Surrogate-model predictions

tetragonal SrTiO3 in I4/mcm, No. 140, Zr-Mn pair (Zr_Ti–Mn_Ti) / ML-HSE06 (remark: shallow levels aren't counted) / (1-/0) acceptor level above the valence band: 1.62 eV
4H-SiC in P63mc, No. 186, Sc-Cl pair (Sc_Si–Cl_Si) / surrogate HSE06 / pair binding energy for n-type limit, EF = Ec (energy cost of separating the pair): 0.27 eV
Si, F-Cl pair (F_i–Cl_Si) / ML-estimated HSE06 / pair binding energy for (Cl_Si–F_i)^{••} formed from Cl_Si^{•} + F_i^{•} (energy cost of separating the pair): 2.08 eV
theta-Al2O3, C-Mn pair (C_i–Mn_Al) / ML-estimated HSE06 / pair binding energy for (Mn_Al–C_i)′′ formed from Mn_Al′ + C_i′ (energy cost of separating the pair): 0.11 eV
cubic Sc2O3, La-C pair (La_Sc–C_O) / estimated HSE06 (remark: shallow levels aren't counted) / (0/1+) donor level above the valence band: 3.09 eV
HfO2 in P21/c, As migration by the vacancy mechanism, monoclinic, on O's site, paired with a vacancy of O, charge -1 / ML-r2SCAN / migration barrier: 3.25 eV
monoclinic ZrO2 in P21/c, In on Zr's site next to W on Zr's site / estimated HSE06 / pair binding energy for neutral pair from neutral constituents (energy cost of separating the pair): 3.26 eV
α-quartz SiO2, I-B pair (I_O–B_Si) / ML-estimated HSE06 / pair binding energy for (B_Si–I_O)^{•} formed from B_Si^{×} + I_O^{•} (energy cost of separating the pair): 2.84 eV
rutile GeO2 in P42/mnm, No. 136, vacancy-S pair (V_O–S_O) / ML-estimated HSE06 (remark: shallow levels aren't counted) / (2+/4+) transition level above the valence band: 0.33 eV
zircon (ZrSiO4), vacancy-Ni pair (V_Zr–Ni_Si) / ML-predicted HSE06 / pair binding energy for (Ni_Si–V_Zr)′′′′ formed from Ni_Si^{×} + V_Zr′′′′ (energy cost of separating the pair): 0.74 eV
cubic copper oxide (Cu2O) in Pn-3m, No. 224, Zn interstitial migration, cuprite, 2+ charge state / ML-predicted r2SCAN / migration barrier: 0.34 eV
gallium nitride (GaN), Mn-Be pair (Mn_i–Be_i) / ML-predicted HSE06 (remark: shallow levels aren't counted) / (1+/2+) double donor level above the valence band: 2.88 eV
Nb in Im-3m, S migration by the vacancy mechanism, bcc, on Nb's site, paired with a vacancy of Nb / estimated r2SCAN / migration barrier: 1.1 eV
Ge, F-Sn pair (F_i–Sn_Ge) / ML-HSE06 (remark: shallow levels aren't counted) / (1-/1+) transition level above the valence band: 0.12 eV
HfSiO4 in I41/amd, Ge on Si's site next to a vacancy of Hf / ML-predicted HSE06 (remark: shallow levels aren't counted) / (2-/0) transition level below the conduction band: 5.45 eV
cubic diamond (C), Na-B pair (Na_C–B_C) / surrogate HSE06 / pair binding energy for EF = Ev + Eg/2 (energy cost of separating the pair): 0.58 eV
ZnO in P63mc, Ni migration by the interstitial mechanism, wurtzite, charge 0 / ML-predicted HSE06 / migration barrier: 0.8 eV
cubic BN, Fe-vacancy pair (Fe_i–V_N) / ML-HSE06 (remark: shallow levels aren't counted) / (1-/0) acceptor level above the valence band: 5 eV
fluorite CaF2, Br-Be pair (Br_F–Be_Ca) / estimated HSE06 (remark: shallow levels aren't counted) / (2+/3+) triple donor level above the valence band: 0.76 eV
beta-Si3N4, Te-Ga pair (Te_N–Ga_Si) / surrogate HSE06 / pair binding energy for (Ga_Si–Te_N)^{×} formed from Ga_Si′ + Te_N^{•} (energy cost of separating the pair): 0.96 eV
rutile SnO2 in P42/mnm, Sr on Sn's site next to interstitial H / estimated HSE06 / pair binding energy for n-type limit, EF = Ec (energy cost of separating the pair): 1.34 eV
2H-MoS2, Si-N pair (Si_Mo–N_S) / ML-HSE06 / pair binding energy for neutral pair from neutral constituents (energy cost of separating the pair): 0.24 eV
Ga2O3 in C2/m, Ta migration by the interstitial mechanism, β-phase, charge +2 / estimated r2SCAN / migration barrier: 1.24 eV
2H-WS2, La-Ca pair (La_W–Ca_W) / surrogate HSE06 / pair binding energy for (Ca_W–La_W)′′ formed from Ca_W′ + La_W′ (energy cost of separating the pair): 0.47 eV
trigonal lanthanum oxide (La2O3) in P-3m1, No. 164, Nb interstitial migration, hexagonal, neutral charge state / estimated HSE06 / migration barrier: 1.16 eV
sinoite (Si2N2O), Na-F pair (Na_i–F_N) / estimated HSE06 / pair binding energy for neutral pair from neutral constituents (energy cost of separating the pair): 2.11 eV
anatase (TiO2), Cu-Mo pair (Cu_i–Mo_Ti) / surrogate HSE06 (remark: shallow levels aren't counted) / (4+/5+) transition level above the valence band: 0.45 eV
aluminum arsenide (AlAs), Fe-Nb pair (Fe_i–Nb_Al) / ML-HSE06 / pair binding energy for (Nb_Al–Fe_i)^{••} formed from Nb_Al^{•} + Fe_i^{•} (energy cost of separating the pair): 0.09 eV
zinc telluride (ZnTe), Cr-Mn pair (Cr_i–Mn_Zn) / surrogate HSE06 (remark: shallow levels aren't counted) / (1-/0) acceptor level below the conduction band: 0.78 eV
aluminum nitride (AlN), Zr-Ta pair (Zr_Al–Ta_Al) / estimated HSE06 (remark: shallow levels aren't counted) / (0/1+) donor level above the valence band: 4.19 eV
bixbyite In2O3, Ga-As pair (Ga_In–As_O) / ML-estimated HSE06 (remark: shallow levels aren't counted) / (1+/3+) transition level below the conduction band: 0.85 eV
gallium phosphide (GaP), Na-N pair (Na_Ga–N_P) / estimated HSE06 / pair binding energy for (N_P–Na_Ga)′′ formed from N_P^{×} + Na_Ga′′ (energy cost of separating the pair): 0.83 eV